Surrogate-model predictions

[ML-r2SCAN+rVV10] NiMnSb(110) (F-43m) grown on CsGeI3(11-20) (R3m) (remark: this method failed a lab check: work of separation): interfacial work of separation = 1 J/m2
[ML-r2SCAN+rVV10] ScTe(10-10) (P63/mmc) grown on La2O2Se(0001) (P-3m1) (remark: this method failed a lab check: work of separation): interfacial work of separation = 0.71 J/m2
[ML-r2SCAN+rVV10] Pd(001) on Li3PO4(110) (lithiophosphate structure) (remark: this method failed a lab check: a work of adhesion's change between two substrates): interfacial work of separation = 0.63 J/m2
[ML-r2SCAN+rVV10] P63/mmc Ti2GaN(0001) on Cmcm HfSi2(010): interfacial work of separation = 5.24 J/m2